Estimated by a model fitted to DFT

Q: What does ML-r²SCAN+rVV10 give for R-3m RbTbSe2(10-14) on Fd-3m Si(100)?
A: The work of separation is 0.9 J m⁻².

Task: estimate the ML-r²SCAN+rVV10 result for Pnma TiSi(210) on I-43d Cu15Si4(100).
Answer: work of separation 2.6 J m⁻²

Q: What does ML-r²SCAN+rVV10 give for a Bi(0001) [R$\bar{3}$m]/C(111) [Fd$\bar{3}$m] junction (remark: this method failed a lab check: work of separation)?
A: The work of separation is 1.8 J m⁻².

Task: estimate the ML-r²SCAN+rVV10 result for Pmna PdP2O6(010) on F-43m AlSb(110).
Answer: work of separation 0.9 J m⁻²

Task: estimate the ML-r²SCAN+rVV10 result for a MoO$_{2}$(100) [P4$_{2}$/mnm]/IrF$_{3}$(0001) [R$\bar{3}$c] junction (remark: this method failed a lab check: work of separation).
Answer: work of separation 1.4 J m⁻²

Task: estimate the ML-r²SCAN+rVV10 result for Be(0001) on GaN(11−20) (wurtzite structure) (remark: this method failed its lab check).
Answer: work of separation 1.9 J m⁻²

Task: estimate the ML-r²SCAN+rVV10 result for Im-3m Li(110) on P2/c GdTaO4(001) (remark: this method failed a lab check: work of separation).
Answer: work of separation 1.5 J m⁻²

Task: estimate the ML-r²SCAN+rVV10 result for a CrB$_{4}$(101) [Pnnm]/C(100) [Fd$\bar{3}$m] junction (remark: this method failed a lab check: work of separation).
Answer: work of separation 5.8 J m⁻²

Q: What does ML-r²SCAN+rVV10 give for a FeAl$_{3}$Si$_{2}$(100) [Pbcn]/BaAgSb(10$\bar{1}$2) [P6$_{3}$/mmc] junction (remark: this method failed a lab check: work of separation)?
A: The work of separation is 1.4 J m⁻².

Task: estimate the ML-r²SCAN+rVV10 result for a Ba$_{2}$TiO$_{4}$(001) [P2$_{1}$/c]/AlGaN$_{2}$(010) [Pmc2$_{1}$] [wurtzite (10-10)] junction.
Answer: work of separation 1.1 J m⁻²

Task: estimate the ML-r²SCAN+rVV10 result for R-3c Cr2O3(0001) on Pnma SrCO3(001).
Answer: work of separation 1 J m⁻²

Task: estimate the ML-r²SCAN+rVV10 result for I-42d AgAlTe2(101) on P21/m PbTi3O7(100).
Answer: work of separation 0.4 J m⁻²

Task: estimate the ML-r²SCAN+rVV10 result for a LaS(100) [Fm$\bar{3}$m]/FeNi$_{3}$(111) [Pm$\bar{3}$m] junction.
Answer: work of separation 2.2 J m⁻²

Q: What does ML-r²SCAN+rVV10 give for an InTe(110) [Fm$\bar{3}$m]/CoSi$_{2}$(110) [Fm$\bar{3}$m] junction?
A: The work of separation is 1.4 J m⁻².

Task: estimate the ML-r²SCAN+rVV10 result for a V$_{2}$C(111) [Pbcn]/NbPd$_{3}$(101) [I4/mmm] junction.
Answer: work of separation 5.2 J m⁻²

Task: estimate the ML-r²SCAN+rVV10 result for a PdHg(101) [P4/mmm]/SrCaSi(001) [Pnma] junction (remark: this method failed a lab check: work of separation).
Answer: work of separation 1.6 J m⁻²

Task: estimate the ML-r²SCAN+rVV10 result for a PtIn$_{2}$(111) [Fm$\bar{3}$m]/V$_{3}$B$_{4}$(110) [Immm] junction.
Answer: work of separation 2.2 J m⁻²

Q: What does ML-r²SCAN+rVV10 give for an Al(100) [Fm$\bar{3}$m]/LuS(100) [Fm$\bar{3}$m] junction?
A: The work of separation is 1.4 J m⁻².

Q: What does ML-r²SCAN+rVV10 give for a HfC(100) [Fm$\bar{3}$m]/Cu(111) [Fm$\bar{3}$m] junction?
A: The work of separation is 2.4 J m⁻².

Task: estimate the ML-r²SCAN+rVV10 result for Fm-3m HgPo(110) on R-3m CdCN2(01-12) (remark: this method failed a lab check: work of separation).
Answer: work of separation 0.5 J m⁻²

Task: estimate the ML-r²SCAN+rVV10 result for a NdGa$_{2}$(10$\bar{1}$1) [P6/mmm]/SrSn$_{2}$As$_{2}$(0001) [R$\bar{3}$m] junction.
Answer: work of separation 1 J m⁻²

Q: What does ML-r²SCAN+rVV10 give for P63/mmc Hf(10-11) on P21/c Ca3WO6(10-1) (remark: this method failed a lab check: work of separation)?
A: The work of separation is 2.5 J m⁻².

Q: What does ML-r²SCAN+rVV10 give for an Ir$_{3}$Si$_{4}$(100) [Pnma]/Ni$_{3}$Se$_{2}$(10$\bar{1}$1) [R32] junction?
A: The work of separation is 1.8 J m⁻².

Q: What does ML-r²SCAN+rVV10 give for a Bi$_{2}$Ru$_{2}$O$_{7}$(100) [Fd$\bar{3}$m]/K(100) [Im$\bar{3}$m] junction?
A: The work of separation is 2 J m⁻².

Task: estimate the ML-r²SCAN+rVV10 result for Pnma BeAl2O4(100) on F-43m GaN(110).
Answer: work of separation 3.2 J m⁻²

Task: estimate the ML-r²SCAN+rVV10 result for a K(111) [Im$\bar{3}$m]/Co$_{2}$Si(001) [Pnma] junction.
Answer: work of separation 1.3 J m⁻²

Task: estimate the ML-r²SCAN+rVV10 result for a VB(010) [Cmcm]/Sr$_{2}$In$_{2}$O$_{5}$(100) [Ima2] junction (remark: this method failed a lab check: work of separation).
Answer: work of separation 3 J m⁻²

Task: estimate the ML-r²SCAN+rVV10 result for a SrRuO$_{3}$(100) [Pnma]/BaNbO$_{3}$(110) [Pm$\bar{3}$m] junction.
Answer: work of separation 4 J m⁻²

Q: What does ML-r²SCAN+rVV10 give for a NiAs(10$\bar{1}$0) [P6$_{3}$/mmc]/Ba$_{3}$As$_{14}$(010) [P2$_{1}$/c] junction (remark: this method failed a lab check: work of separation)?
A: The work of separation is 0.5 J m⁻².

Task: estimate the ML-r²SCAN+rVV10 result for a Ti$_{3}$AlN(110) [Pm$\bar{3}$m]/Nb$_{5}$Se$_{4}$(110) [I4/m] junction.
Answer: work of separation 2.6 J m⁻²

Q: What does ML-r²SCAN+rVV10 give for a Mg$_{3}$Sb$_{2}$(0001) [P$\bar{3}$m1]/InSe(0001) [P$\bar{6}$m2] junction?
A: The work of separation is 0.3 J m⁻².

Q: What does ML-r²SCAN+rVV10 give for a BaTiO$_{3}$(100) [Amm2]/Li$_{2}$CeP$_{2}$(10$\bar{1}$1) [P$\bar{3}$m1] junction?
A: The work of separation is 1.2 J m⁻².